A fitted model's guesses (not simulated directly)

Amm2 BaTiO3(100) on Fm-3m Cu(110)
functional: ML-r2SCAN+rVV10
remark: this method failed a lab check
work of separation: 1.55 J/m²

Pn$\bar{3}$m Ag$_{2}$O (110) covered by Fm$\bar{3}$m NbN (100), fit 2
functional: ML-r2SCAN+rVV10
remark: this method failed a lab check
work of separation: 2.66 J/m²

R$\bar{3}$ ZnPdF$_{6}$ (01$\bar{1}$2) covered by Pm$\bar{3}$m TaIr$_{3}$ (110)
functional: ML-r2SCAN+rVV10
remark: this method failed a lab check
work of separation: 3.36 J/m²

C2/c Bi$_{2}$Se$_{3}$O$_{10}$ (11$\bar{1}$) covered by Fm$\bar{3}$m PtIn$_{2}$ (110)
functional: ML-r2SCAN+rVV10
remark: this method failed a lab check
work of separation: 0.56 J/m²

P-43m Cu3TaS4(110) on P4/nmm BiOI(001)
functional: ML-r2SCAN+rVV10
remark: this method failed a lab check
work of separation: 0.38 J/m²

R$\bar{3}$m SrZrN$_{2}$ (10$\bar{1}$4) covered by P6$_{3}$/mmc TaS$_{2}$ (0001)
functional: ML-r2SCAN+rVV10
remark: this method failed a lab check
work of separation: 1.02 J/m²

Pm$\bar{3}$m LaPb$_{3}$ (110) covered by Im$\bar{3}$m W (110), fit 3
functional: ML-r2SCAN+rVV10
remark: this method failed a lab check
work of separation: 2.55 J/m²

I4$_{1}$/a CaWO$_{4}$ (001) covered by Im$\bar{3}$m Fe (100)
functional: ML-r2SCAN+rVV10
remark: this method failed a lab check
work of separation: 1.15 J/m²

Cmcm YGe$_{3}$ (010) covered by F$\bar{4}$3m CdTe (100)
functional: ML-r2SCAN+rVV10
remark: this method failed a lab check
work of separation: 1.49 J/m²

P2$_{1}$3 RuSi (110) covered by Pnma GdGaO$_{3}$ (100)
functional: ML-r2SCAN+rVV10
remark: this method failed a lab check
work of separation: 1.94 J/m²

Ia$\bar{3}$ Dy$_{2}$O$_{3}$ (110) covered by Pm$\bar{3}$m TbHg (100)
functional: ML-r2SCAN+rVV10
remark: this method failed a lab check
work of separation: 1.92 J/m²

I4$_{1}$/amd LuVO$_{4}$ (110) covered by P6/mmm YGa$_{2}$ (11$\bar{2}$0)
functional: ML-r2SCAN+rVV10
remark: this method failed a lab check
work of separation: 1.29 J/m²

P63/mmc GaS(0001) on Pmc21 AlGaN2(010) [wurtzite (10-10)]
functional: ML-r2SCAN+rVV10
remark: this method failed a lab check
work of separation: 0.38 J/m²

P$\bar{3}$m1 TiSe$_{2}$ (0001) covered by R$\bar{3}$c Ti$_{2}$O$_{3}$ (01$\bar{1}$2)
functional: ML-r2SCAN+rVV10
remark: this method failed a lab check
work of separation: 1.11 J/m²

P21/c MoO2(10-1) on P-3m1 PdTe2(0001)
functional: ML-r2SCAN+rVV10
remark: this method failed a lab check
work of separation: 0.40 J/m²

P4$_{2}$/mnm ZnSb$_{2}$O$_{6}$ (100) covered by C2/m TaTe$_{2}$ (20$\bar{1}$)
functional: ML-r2SCAN+rVV10
remark: this method failed a lab check
work of separation: 0.38 J/m²

P6/mmm HfSi$_{2}$ (10$\bar{1}$1) covered by Fm$\bar{3}$m HfC (100)
functional: ML-r2SCAN+rVV10
remark: this method failed a lab check
work of separation: 2.15 J/m²

Pna2$_{1}$ BiInO$_{3}$ (010) covered by I$\bar{4}$2d CuGaS$_{2}$ (110)
functional: ML-r2SCAN+rVV10
remark: this method failed a lab check
work of separation: 1.15 J/m²

P6$_{3}$/mmc CuS (0001) covered by Pa$\bar{3}$ CuS$_{2}$ (110)
functional: ML-r2SCAN+rVV10
remark: this method failed a lab check
work of separation: 1.08 J/m²

P-3m1 BaMg2As2(0001) on F-43m AlAs(110)
functional: ML-r2SCAN+rVV10
remark: this method failed a lab check
work of separation: 0.81 J/m²

Fd$\bar{3}$m La$_{2}$Hf$_{2}$O$_{7}$ (110) covered by R3m MoS$_{2}$ (0001)
functional: ML-r2SCAN+rVV10
remark: this method failed a lab check
work of separation: 0.31 J/m²

Pm$\bar{3}$m TiRe (110) covered by Im$\bar{3}$m Li (110), fit 3
functional: ML-r2SCAN+rVV10
remark: this method failed a lab check
work of separation: 2.33 J/m²

Immm CsS (011) covered by Fm$\bar{3}$m Cu (100)
functional: ML-r2SCAN+rVV10
remark: this method failed a lab check
work of separation: 0.48 J/m²

Cmcm Ca$_{3}$VN$_{3}$ (001) covered by Pm$\bar{3}$m YPd$_{3}$ (110)
functional: ML-r2SCAN+rVV10
remark: this method failed a lab check
work of separation: 2.22 J/m²

Fddd Sc$_{2}$S$_{3}$ (001) covered by F$\bar{4}$3m CuI (110)
functional: ML-r2SCAN+rVV10
remark: this method failed a lab check
work of separation: 0.49 J/m²

R$\bar{3}$ MgTiO$_{3}$ (0001) covered by Fm$\bar{3}$m Mg$_{2}$Si (110)
functional: ML-r2SCAN+rVV10
remark: this method failed a lab check
work of separation: 1.10 J/m²

Fm-3m TiC(100) on Aea2 Si2CN4(100)
functional: ML-r2SCAN+rVV10
remark: this method failed a lab check
work of separation: 1.27 J/m²

P$\bar{4}$3m Cu$_{3}$TaTe$_{4}$ (110) covered by Pm$\bar{3}$m MgPd (110)
functional: ML-r2SCAN+rVV10
remark: this method failed a lab check
work of separation: 1.15 J/m²

P4$_{2}$/mnm RuO$_{2}$ (110) covered by I4/mmm Ba$_{2}$SnO$_{4}$ (001)
functional: ML-r2SCAN+rVV10
remark: this method failed a lab check
work of separation: 0.84 J/m²

Fd-3m Si(111) on Fm-3m Rb2TeCl6(111)
functional: ML-r2SCAN+rVV10
remark: this method failed a lab check
work of separation: 0.90 J/m²

P$\bar{4}$2$_{1}$m BaS$_{3}$ (100) covered by P$\bar{4}$m2 AlInP$_{2}$ (100) [zincblende (110)], fit 2
functional: ML-r2SCAN+rVV10
remark: this method failed a lab check
work of separation: 0.99 J/m²

Pm$\bar{3}$m RbMnF$_{3}$ (100) covered by Fm$\bar{3}$m LiCl (100)
functional: ML-r2SCAN+rVV10
remark: this method failed a lab check
work of separation: 0.60 J/m²